In place of calculations or measurements, all entries below give a machine-learned model's estimate of what the named method would yield. Some random noise has been added.

Going by surrogate r2SCAN, the interfacial work of separation for Cu(111) on Sc-ended aluminium diboride-type ScB2(0001) with 2.6e14 Ti atoms per square centimetre trapped beneath the film (remark: not checked against measurements) should be 3.4 J/m2.
The surrogate r2SCAN work of separation after relaxation for AgMg(110) in contact with W2B(101) (CuAl2 structure) across an interface containing 8.2 atoms of Cl per square nanometre (remark: not checked against measurements) is 0.6 J/m2.
According to surrogate r2SCAN+rVV10, the work of separation (relaxed, with the impurity staying on whichever surface gives the lower energy) for Cr(110) on NbN(110) (rock salt structure) with Mg impurities at 1.0e15 cm⁻² where the two meet (remark: this method has passed no lab check, and failed one on pairs that react) equals about 2.3 J/m2.
Turning to V-ended cubic perovskite-type SrVO3(001) covered first with B at an areal density of 11.0 nm^-2 and then with Cd(0001) (remark: not checked against measurements), the surrogate r2SCAN work of adhesion (energy per area to part the interface into relaxed surfaces, leaving the impurity where the energy is lower) amounts to 1.1 J/m2.
At the surrogate r2SCAN+rVV10 level, the relaxed separation work for Co(0001) on quartz-type SiO2(0001) with F impurities at 4.9e14 cm⁻² where the two meet (remark: this method failed a lab check: a work of adhesion's change between two substrates) is about 0.4 J/m².
The surrogate r2SCAN+rVV10 number for the film-substrate work of separation (including relaxation, with the impurity remaining on the surface where it is more stable) of rock salt-type NbC(001) covered first with 1/4 ML of F and then with Mg(0001) (remark: this method has passed no lab check, and failed one on pairs that react) is 1.5 J/m2.
The surrogate r2SCAN result for the relaxed work of adhesion of Si3N4(0001) (β-silicon nitride structure) coated with Sn(100), with 1.12 ML of F at the boundary (remark: not checked against measurements) is about 0.9 J/m².
This section concerns CuPd(110) on HfO2(101) (tetragonal zirconia structure) with 5.6 C atoms per square nanometre where the two meet (remark: this method failed a lab check: a work of adhesion's change between two substrates), whose relaxed work of separation (impurity left on the energetically preferred surface) in surrogate r2SCAN+rVV10 is 0.90 J/m2.
Based on surrogate r2SCAN+rVV10, the relaxed interfacial work of separation for a film of Rh(111) on HfO2(001) (tetragonal zirconia structure) with 0.83 ML of P at the interface (remark: this method failed a lab check: a work of adhesion's change between two substrates) is estimated at 0.48 J/m2.
Question: For Ag(111) on N-ended ε-Fe2N-type Ta2N(-12-11) with a sheet density of 8.8e14 Cr atoms per cm² between them (remark: not checked against measurements), what is the relaxed work of separation (impurity left on the energetically preferred surface) in surrogate r2SCAN? Answer: about 2.3 J/m².
